Predictions of a model fitted to DFT

At the ML-r²SCAN+U level, C10H26Co3N4O20P4 (space group P-1) (remark: without LO-TO splitting) shows a highest-frequency Γ mode without LO–TO splitting of 3630 cm-1.
At the ML-DD-RSH-CAM level, Bi on Pa's site in Ba2PaBi3 (space group C2/m) (remark: further charges may be stable) shows a (1-/0) level relative to the valence band maximum of 0.58 eV.
According to ML-r²SCAN, NaMg$_{6}$GaO$_{8}$(112) (space group P4/mmm, #123) has a specific surface energy of 1.62 J m-2.
At the ML-r²SCAN+rVV10 with HSE06 band edges level, Zr(0001)/LaAlO$_{3}$(10$\bar{1}$0) (rhombohedral perovskite type) shows a Φ$_{Bn}$ of 1.21 eV.